Estimates, from a fitted model

# ML-estimated highest zone-centre phonon frequency [meV]; ML-estimated Debye temperature Θ_D [K]; ML-estimated thermal conductivity λ [W/m·K]
Cs2Eu2Mn2O7: 81 270 2.23
Sr2TaIn3O9: 92 410 1.96
GdEuO3: 71 370 3.81
K6HgPd3Br20: 32 130 0.61
Sr2LuZnO5: 85 370 2.09
Cs2Ta2RuBr16: 35 100 0.51
TbAlS3: 55 330 1.38
YAsSe4: 36 210 1.56
Rb2NiF4: 54 310 2.20
Mn4S3: 45 340 2.70
K2GeH6: 230 310 1.90
V1.4Mo0.6O3: 84 500 6.5
CuNiO2: 74 440 10.9
AuCl4: 51 130 1.45
DyKO2: 58 400 5.1
TmBiPt (space group F-43m): 19 210 2.52
ScVRh2C6O10: 220 320 3.97
TlNb3O8: 120 360 1.65
Tm2Ga6WSe15: 40 210 0.93
BiCl: 22 120 1.19
ReSi0.8Sn1.2: 46 300 15.6
BSbSe4: 83 160 1.75
LiCl0.95F0.05: 28 420 2.95
BaNd2PtS5 (space group P4/mbm): 43 260 1.21
NaY5O8 (space group Pbca): 83 480 2.79
Ho2TaF2: 42 270 5.9
Sr2CuSeO6 (space group P21/c): 100 370 2.29
EuCuSb2: 21 190 10.0
Hf0.22Zr0.78SiO4: 130 680 9.6
Hg3Te2: 19 120 0.52
Tb6Sn2O13: 86 420 2.36
erbium niobate (ErNbO4): 100 430 2.92